Machine-learning estimates, not calculations

We ran ML-estimated r²SCAN+rVV10 on an YIr2(111) [Fd-3m]/NbTe4(111) [P4/mcc] junction and found that its ideal work of separation (W_sep) is 2.67 J/m^2.
We ran ML-estimated r²SCAN+rVV10 on a Ta4AlC3(0001) [P63/mmc]/Sr2TiO4(110) [I4/mmm] junction (remark: this method failed a lab check: work of separation) and found that its ideal work of separation (W_sep) is 1.6 J/m^2.
When Fm-3m Co2MnGa(100) on Pm-3m UO3(100) is calculated with ML-estimated r²SCAN+rVV10 (remark: this method failed a lab check: work of separation), the ideal work of separation (W_sep) is 2.19 J/m^2.
When AlN(10−10) (wurtzite type) with a Re(0001) overlayer is calculated with ML-estimated r²SCAN+rVV10 (remark: this method failed its lab check), the separation work is 2.82 J/m^2.
We ran ML-estimated r²SCAN+rVV10 on a FeS2(100) [Pa-3]/BaAu2P4(001) [Fddd] junction and found that its ideal work of separation (W_sep) is 1.03 J/m^2.
We ran ML-estimated r²SCAN+rVV10 on I41/amd YSi2(001) on Pm-3n V3Sn(100) and found that its ideal work of separation (W_sep) is 2.94 J/m^2.
When a Ti2N(210) [P42/mnm]/TaRu(110) [P4/mmm] junction is calculated with ML-estimated r²SCAN+rVV10, the ideal work of separation (W_sep) is 4.31 J/m^2.
When a MoO2(10-1) [P21/c]/CaGeN2(100) [I-42d] junction is calculated with ML-estimated r²SCAN+rVV10 (remark: this method failed a lab check: work of separation), the ideal work of separation (W_sep) is 2.19 J/m^2.
We ran ML-estimated r²SCAN+rVV10 on a Ta(110) [Im-3m]/TaGe2(10-11) [P6222] junction and found that its ideal work of separation (W_sep) is 4.09 J/m^2.
We ran ML-estimated r²SCAN+rVV10 on a TaGe2(0001) [P6222]/PdHg(110) [P4/mmm] junction and found that its ideal work of separation (W_sep) is 2.37 J/m^2.
We ran ML-estimated r²SCAN+rVV10 on a CaTi2O4(001) [Cmcm]/NbN(100) [Fm-3m] junction and found that its ideal work of separation (W_sep) is 1.74 J/m^2.
We ran ML-estimated r²SCAN+rVV10 on a Mg(0001) [P63/mmc]/FeCo(110) [Pm-3m] junction and found that its ideal work of separation (W_sep) is 2.57 J/m^2.
When an Al(110) [Fm-3m]/CoGe2(111) [Cmce] junction is calculated with ML-estimated r²SCAN+rVV10, the ideal work of separation (W_sep) is 2.08 J/m^2.
When a Rh(110) [Fm-3m]/InGaAs2(100) [P-4m2] [zincblende (110)] junction is calculated with ML-estimated r²SCAN+rVV10 (remark: this method failed a lab check: work of separation), the ideal work of separation (W_sep) is 3.39 J/m^2.
When a Pt2Si(112) [I4/mmm]/Ag2SO4(011) [Fddd] junction is calculated with ML-estimated r²SCAN+rVV10 (remark: this method failed a lab check: work of separation), the ideal work of separation (W_sep) is 1.3 J/m^2.
We ran ML-estimated r²SCAN+rVV10 on a TiSi2(021) [Cmcm]/NiGe(101) [Pnma] junction and found that its ideal work of separation (W_sep) is 2.96 J/m^2.
When a CaTiO3(010) [Pnma]/Cu3VS4(100) [P-43m] junction is calculated with ML-estimated r²SCAN+rVV10, the ideal work of separation (W_sep) is 1.09 J/m^2.
When a CaAg(001) [Cmcm]/CsCl(110) [Pm-3m] junction is calculated with ML-estimated r²SCAN+rVV10 (remark: this method failed a lab check: work of separation), the ideal work of separation (W_sep) is 0.61 J/m^2.
We ran ML-estimated r²SCAN+rVV10 on a Hf2Si(001) [I4/mcm]/PbCl2(100) [Pnma] junction (remark: this method failed a lab check: work of separation) and found that its ideal work of separation (W_sep) is 2.12 J/m^2.
When a C(100) [Fd-3m]/MgIn2S4(100) [Fd-3m] junction is calculated with ML-estimated r²SCAN+rVV10, the ideal work of separation (W_sep) is 3.04 J/m^2.
When Fm-3m Li2S(110) on Fddd RuAl2(001) is calculated with ML-estimated r²SCAN+rVV10, the ideal work of separation (W_sep) is 0.95 J/m^2.
When an YNi2(111) [Fd-3m]/LuIr2(111) [Fd-3m] junction is calculated with ML-estimated r²SCAN+rVV10, the ideal work of separation (W_sep) is 5.19 J/m^2.
We ran ML-estimated r²SCAN+rVV10 on Pm-3m TbZn(111) on Fm-3m Cu(111) and found that its ideal work of separation (W_sep) is 2.72 J/m^2.
When ZrO2(001) (tetragonal zirconia structure) with a Ce(111) overlayer is calculated with ML-estimated r²SCAN+rVV10 (remark: this method failed a lab check: a work of adhesion's change between two substrates), the separation work is 1.96 J/m^2.